{"compound": "In0.3125Al0.6875As0.125P0.875/Al0.75Ga0.25As0.75Sb0.25 on GaAs(110)", "method": "ML-HSE06 + SOC", "remark": "this method failed a lab check", "conduction band offset of the second layer with respect to the first layer [eV]": 0.03}